ML-r2SCAN+rVV10 gives La2SeS2 (space group Immm, No. 71) (at 300 K) a 90% quantile of the κL-weighted phonon frequency distribution of 121 cm⁻¹.